# Output of a DFT surrogate (not first-principles results)

Calculations on YGe on 3C-SiC(110) with ML-r2SCAN with HSE06 band edges (remark: this method failed a lab check) yield an electron injection barrier of 0.7 eV.
Calculations on Y₂VFe₆Ru₃B₆ (R3̄m) with ML-DFT (r2SCAN) yield a formation energy of -0.3 eV atom⁻¹.
Calculations on Ti₇P₂C₄N₅ (Fm3̄m) with ML-DFT (r2SCAN) yield an incompressibility of 250 GPa.
With ML-r2SCAN+U, we obtain for Sc₁₆ZnCu₇Ir₈O₄₈ (P1̄) an elastic shear modulus of 66 GPa.
With ML-r2SCAN+rVV10, we obtain for Ta₂₀.₉Al₇.₂Hf₁.₉Bi₁.₂O₆₈.₈ glass (remark: a learned potential made the glass) a ρ of 7.0 g cm⁻³.
With ML-DFT (r2SCAN), we obtain for the (010) surface plane of GaPt₄ (Pnma) a vacuum work function of 5.2 eV.
Calculations on ZrVNi₆ (P4/mmm) with ML-DFT (r2SCAN) yield a formation energy of -0.3 eV atom⁻¹.
Calculations on non-crystalline FeCoAlB (atomic ratio Fe:Co:Al:B = 57:7:2:34) with ML-DFT (r2SCAN) (remark: a learned potential made the glass) yield a ρ of 7.0 g cm⁻³.
With ML-r2SCAN+rVV10, we obtain for a stack of two Mg(OH)₂(H₂O) monolayers (remark: this method failed a lab check) an interfacial work of separation of 0.61 J m⁻².
Calculations on Sc₅Ni₂Bi (I4/mcm) with ML-DFT (r2SCAN) yield a formation energy of -0.5 eV atom⁻¹.
Calculations on GeTe glass (atomic ratio Ge:Te = 8:92) with ML-r2SCAN with HSE06's shift (remark: a learned potential made the glass; this method failed a lab check) yield a predicted Tauc gap of 0.5 eV.
With ML-r2SCAN+rVV10, we obtain for Ge₂₀.₄B₇.₆W₄.₉O₆₇.₁ glass (remark: a learned potential made the glass) a ρ of 3.7 g cm⁻³.